# A fitted model's guesses (not simulated directly)

orthorhombic PrGaO3 (Pnma, no. 62)
functional: ML-r²SCAN+U
Young's modulus E: 234 GPa

rhombohedral ZnTiSe3 (R3c, no. 161)
functional: ML-r2SCAN
max. phonon frequency: 308 cm^-1

Ca39Al35Y26 glass
functional: ML-r2SCAN
remark: a learned potential made the glass
mean coordination number ⟨r⟩: 12

tetragonal CdAl2GeAs4 (I-4, no. 82)
functional: ML-r²SCAN+rVV10
Young's modulus E: 96 GPa

tetragonal BaMgBiF (P4/nmm, no. 129), scandium substituting for barium
functional: ML-HSE06
remark: further charges may be stable
transition level ε(1+/0) measured down from the CBM: 0.3 eV

Ba5Ra5Al6Ga6O28 (Amm2)
functional: ML-r2SCAN
electron-polaron mass m_pol: 0.7 m0

Ca3C3Te (P-6m2), at 300 K
functional: ML-r2SCAN
median mean free path of heat-carrying phonons: 7 nm

TaN-terminated ε-Fe2N-structured Ta2N(−12−11) covered by Pd(001)
functional: ML-r²SCAN+rVV10
interface spacing: 2.0 Å

orthorhombic YbTi6Ge6 (Amm2, no. 38)
functional: ML-r2SCAN
longitudinal sound velocity vL: 5.8 km s⁻¹

monoclinic CuSe2Br (C2, no. 5)
functional: ML-r²SCAN+rVV10
33 component of the elastic stiffness tensor in Voigt notation: 48 GPa

hexagonal Ga3V2Cl9 (P6_3/mmc, no. 194), 300 K
functional: ML-r²SCAN+rVV10
median mean free path of heat-carrying phonons: 8 nm

monoclinic TeO3 (C2/m, no. 12)
functional: ML-r²SCAN+rVV10
cohesive energy: 3.6 eV atom⁻¹

tetragonal Sc3CoSiSe4 (P-42m, no. 111)
functional: ML-r2SCAN
12 component of the elastic stiffness tensor in Voigt notation: 43 GPa

HfMo2O8 (C2/c), C on O's site, in the growth that favours it most
functional: ML-r²SCAN with HSE06 band edges
remark: further charges may be stable
ΔEf(q = +1) with the Fermi energy at the VBM: 3.1 eV

hexagonal Ba2CuNiSb2 (P-6m2, no. 187)
functional: ML-r²SCAN+rVV10
12 component of the elastic stiffness tensor in Voigt notation: 45 GPa

CaYMgZn (P4mm)
functional: ML-r2SCAN
wavelength at the reflectance minimum: 528 nm

orthorhombic NiP2WO9 (Pnma, no. 62)
functional: ML-r²SCAN+U
energy offset ΔE to the next same-spin valence band: 0.00 eV

BaSrLa2Pt (P4/mmm)
functional: ML-r2SCAN
reflectance at 450 nm: 49 %

P63mc CdBr2(0001) on Fm-3m PbS(100)
functional: ML-r²SCAN+rVV10 with HSE06 band edges
CBO (CdBr2 − PbS): 0.0 eV

tetragonal Ca4Ni4Au3Sb5 (I4_1/amd, no. 141)
functional: ML-r²SCAN+rVV10
Re(ε) at 633 nm: 2

monoclinic Ba2NiAgN (Pc, no. 7)
functional: ML-r2SCAN
optical absorption per unit volume of a small spherical particle in water between 700 and 1350 nm: 9 μm²/μm³

monoclinic La4Bi2SeSn2 (C2/m, no. 12)
functional: ML-r²SCAN+rVV10
average acoustic velocity: 2.2 km s⁻¹

Ta3Te2 (I4/mmm)
functional: ML-r²SCAN+rVV10
largest phonon band gap: 2 cm^-1

CdCuAs2 (Cmcm)
functional: ML-r²SCAN+rVV10
cohesion energy calculated with SO coupling: 2.8 eV atom⁻¹